Values estimated by a neural network for known or invented materials (not simulated directly)

- La6CoCr2Au (space group R3): ML-r2SCAN resistivity × MFP, worst axis 44 ×10⁻¹⁶ Ω m²